Surrogate-model predictions for real and hypothetical materials (not first-principles results).

According to ML-r2SCAN+U, Ba15BiZn8W8O48 in P1 has a predicted E_gap of 0.65 eV.
According to ML-r2SCAN+rVV10, B₀.₄₉Ge₀.₂₇Si₀.₂₁Ti₀.₀₃O₁.₇₅₅ glass (remark: a learned potential made the glass) has an elastic modulus (E) of 36.4 GPa.